Estimates, from a fitted model

Columns: ML-estimated melting point [kelvins]; ML-estimated volume modulus [GPa]; ML-estimated Debye temperature [kelvin]; ML-estimated thermal conductivity [W m⁻¹ K⁻¹]
SrBH5: 990 30 385 2.7
ZnCa2O6: 1400 120 513 3.0
BrCl3 (space group #2): 210 7.3 140 1.1
CdRb2C4N4: 400 12 117 1.7
P2Te3: 640 28 176 1.6
NbPtP (space group Pnma): 1800 230 320 5.5
NdY3O6: 2500 150 446 4.9
FeTl4Ge2S7: 920 30 174 0.62
Ba5Au2S8: 1500 43 199 1.0
FeI3: 620 13 120 1.1
WSn4O: 1100 90 242 4.2
BAu3: 1000 150 165 28
InCs3Cl6: 900 14 132 0.50
VNiGe: 1500 160 419 5.4
ZrAg2: 1500 110 268 32
K9Nd3Tc2Cl26: 840 19 189 0.66
CuTb(PSe3)2: 1100 34 182 2.2
CuRbF3: 1100 49 303 2.0
PdRuIn4 (space group #140): 1100 100 239 25
Hf2Na9ClO8: 1500 56 382 2.1
CSe2 (space group Cmce): 290 5.8 107 4.6
RuIrFe4: 1700 210 400 25
Rb2HfCl6: 1100 15 161 0.9
SnCo2Ta: 1700 200 326 18
Ru7La2 (space group #194): 1700 160 211 10
TiGa12O20 (space group #197): 1700 180 551 4.0
LiGeCl3: 410 14 196 0.9
Ni3Nb5: 1800 210 375 14
Cs0.65Rb1.35: 330 2.3 48.9 26
SmTbO3 (space group Pnma): 2500 150 405 2.0
OBr: 270 9 139 2.2
HfAg2: 1600 120 249 30